This document contains no calculations or measurements, only machine-learned estimates of what each named method would give. Some random noise has been added.

In this work, the interfacial segregation energy for NbGe2 (CrSi2 type) on SiGe(110) with the H_i defect at the interface (remark: an idealized interface) at the surrogate r2SCAN level is -1.5 eV.
Our surrogate r2SCAN estimate of the segregation energy per atom (most stable interface position minus a position inside the semiconductor) for YSb (rock salt) on SiGe(110) with Sn at a site normally held by Si at the interface (remark: an idealized interface) is -1.0 eV.
For an interstitial Mo atom at the interface between VCoSi and Si(111) (remark: an idealized interface), the interface segregation energy at the surrogate r2SCAN level of theory is about -2.53 eV.
For Ge on the Si sublattice sitting between the LaSe film and the Si(111) surface (remark: an idealized interface), we find the surrogate r2SCAN dopant segregation energy (positive if the dopant prefers the semiconductor interior to every interface site) to be -0.4 eV.
Within surrogate r2SCAN, the segregation energy (negative when the best interface site is more stable than a site inside the semiconductor) for the Li (bcc)/Si(111) heterointerface hosting an interstitial Nb atom (remark: an idealized interface) comes to about -0.4 eV.
For P on the Si sublattice in the interfacial region of VNi3 (relaxed from COD 1537762)/Si(110) (remark: an idealized interface), the interfacial dopant segregation energy at the surrogate r2SCAN level of theory is -1.1 eV.
The bulk-to-interface segregation energy obtained with surrogate r2SCAN for one Hf atom in an interstitial position where EuSi2 meets Si(110) (remark: an idealized interface) is about -2.95 eV.
If surrogate r2SCAN is used for the H_i defect at the interface of Si(001) with an overlayer of amorphous SiO2 (remark: an idealized interface; a learned potential made the glass), the resulting segregation energy (dopant energy at the best interface site minus that inside the semiconductor) is -0.6 eV.
The surrogate r2SCAN data give the bulk-to-interface transfer energy (dopant energy at the best interface site minus that in the semiconductor) for an interstitial Al atom at the junction of TiAl and Si(001) (remark: an idealized interface) as -2.1 eV.
In the surrogate r2SCAN description of one N atom in place of a host Ge atom at the interface that Ge(001) forms with Ag (remark: an idealized interface), the interfacial segregation energy is -1.1 eV.
